Calculated results with some random noise added

quartz (SiO2) [P3221], S_O substitution beside substitutional carbon on the silicon sublattice
functional: approximate HSE06
remark: C_Si–S_O can rearrange into a lower defect; the host may rearrange around C_Si–S_O(+2)
transition level above valence band (+2/+1): 1.53 eV

silicon, nearest-neighbor pair of a zinc atom occupying a silicon site and bismuth replacing a silicon atom
functional: approximate HSE06
association energy for Bi_Si(+1) + Zn_Si(-1) → Bi_Si–Zn_Si(0): 0.83 eV

alpha-Al2O3, nearest-neighbor pair of Hf on the Al site and substitutional Hf on the Al sublattice
functional: approximate HSE06
distance of the -1/-2 level below the conduction band: -0.05 eV

HfZrO4 [Pc], complex of substitutional Mg on the Hf sublattice and Sr at a Hf site, an ordered alloy
functional: approximate HSE06
remark: the host may rearrange around Mg_Hf–Sr_Hf(+2); the host may rearrange around Mg_Hf(+1); a lower state of Mg_Hf(+1) may be missing; the host may rearrange around Sr_Hf(+2)
binding energy (positive if they attract) (Fermi level at the host's own trapped hole's level): 0.61 eV

β-Ga2O3 [C2/m], Zn on Ga's site next to Zn on Ga's site
functional: approximate HSE06
pair binding energy at total charge -1: -0.12 eV

HfO2 [Pca21], V_Hf vacancy paired with a missing O atom
functional: approximate HSE06
remark: the host may rearrange around v_Hf–v_O(+1); the host may rearrange around v_Hf(-1); v_Hf can rearrange into a lower defect
association energy for v_Hf(-1) + v_O(+2) → v_Hf–v_O(+1): 1.99 eV

α-quartz GeO2 [P3121], complex of P in place of one Ge atom and substitutional Y on the Ge sublattice
functional: approximate HSE06
remark: the host may rearrange around P_Ge–Y_Ge(+2); Y_Ge can rearrange into a lower defect; the host may rearrange around Y_Ge(+1)
binding energy of the complex formed via P_Ge(+1) + Y_Ge(+1) → P_Ge–Y_Ge(+2): 0.52 eV

bixbyite Y2O3, first-neighbour pair formed by the N-on-O substitution and substitutional Hf on the Y site
functional: approximate HSE06
energy released by the reaction Hf_Y(0) + N_O(-1) → Hf_Y–N_O(-1): 0.42 eV

wurtzite ZnO, one Li atom in place of a host Zn atom and substitutional S on the O site on neighbouring sites
functional: approximate HSE06
remark: Li_Zn probably holds its hole too weakly here
binding energy when E_F lies at mid-gap: 0.09 eV

monoclinic ZrO2, Ge on Zr's site next to Hf on Zr's site
functional: approximate HSE06
energy of the +1/0 transition above the valence band top: 0.62 eV

cubic BN, vacancy on the N site
functional: approximate HSE06
remark: v_N can rearrange into a lower defect
0/-1 level relative to the VBM: 4.52 eV

zinc-blende ZnSe, +3 state of Al on interstitial sites
functional: approximate r2SCAN
remark: In r2SCAN a form with the displaced host atom further from the guest, or the host further rearranged, lies up to 0.2 eV below the lowest compact form
hopping barrier for long-range diffusion (in all three dimensions): 1.04 eV

bixbyite In2O3, C on O's site next to Hf on In's site
functional: approximate HSE06
remark: the host may rearrange around C_O–Hf_In(+5); C_O–Hf_In(+5) may not be converged; the host may rearrange around C_O(+4)
complex binding energy, C_O(+4) + Hf_In(+1) → C_O–Hf_In(+5): -1.68 eV

crystalline InGaZnO4, with Ga and Zn ordered in rows, Sn_Ga-F_i pair
functional: approximate HSE06
remark: F_i can rearrange into a lower defect
binding energy of the pair in charge state +1: 0.73 eV

4H-SiC, B on Si's site next to interstitial F
functional: approximate HSE06
remark: B_Si–F_i can rearrange into a lower defect
binding energy (positive if they attract) (B_Si(-1) + F_i(-1) → B_Si–F_i(-2)): 0.15 eV

α-GaN, single Mg atom replacing Ga directly beside an interstitial Ga atom
functional: approximate HSE06
remark: Mg_Ga–Ga_i(+2) has rearranged away from the named sites
charge-neutral pair binding energy: 5.1 eV

zinc-blende CdTe, complex of a silver atom occupying a cadmium site and chlorine in place of one tellurium atom
functional: approximate HSE06
binding energy (positive if they attract) (Fermi level at the valence band's top): 0.8 eV

rhombohedral LiTaO3, F in interstitial configuration carrying total charge -1
functional: approximate r2SCAN
migration barrier (in all three dimensions): 0.66 eV

molybdenite (MoS2) [P63/mmc], P substituting for S and interstitial H side by side
functional: approximate HSE06
binding energy of the neutral pair: 2.96 eV

β-Si3N4, nearest-neighbour pair of the V_Si defect and the P-on-Si substitution
functional: approximate HSE06
remark: the host may rearrange around P_Si–v_Si(-1); P_Si–v_Si can rearrange into a lower defect; v_Si can rearrange into a lower defect
defect-pair binding energy for P_Si(+1) + v_Si(-2) → P_Si–v_Si(-1): 2.07 eV

wurtzite AlN [P63mc], one Ga atom in place of a host Al atom in the first coordination shell of one Li atom in place of a host Al atom
functional: approximate HSE06
binding energy (positive if they attract) (Ga_Al(0) + Li_Al(0) → Ga_Al–Li_Al(0)): -0.03 eV

zinc-blende GaAs [F-43m], extra Li atom between lattice sites in the first coordination shell of a single Ga atom replacing As
functional: approximate HSE06
binding energy (positive if they attract) (Ga_As(0) + Li_i(+1) → Ga_As–Li_i(+1)): 0.12 eV

fluorite CaF2, Y on the Ca sublattice as a nearest neighbour of a single Y atom replacing Ca
functional: approximate HSE06
remark: the host may rearrange around Y_Ca–Y_Ca(0); the host may rearrange around Y_Ca–Y_Ca(-1)
0/-1 ionization level above the VBM: 9.64 eV

Ge-I, Ga-on-Ge substitution next to one B atom in place of a host Ge atom
functional: approximate HSE06
binding energy for all-neutral constituents: -0.81 eV